Estimated by a model fitted to DFT

compound	functional	remark	work of separation [J/m²]
Zn(0001) bonded to MgF2(101) (rutile type)	ML-predicted r2SCAN+rVV10	this method failed a lab check: a work of adhesion's change between two substrates	0.31
orthorhombic Sr3As4(110) on tetragonal AuI(001)	ML-predicted r2SCAN+rVV10	-	0.34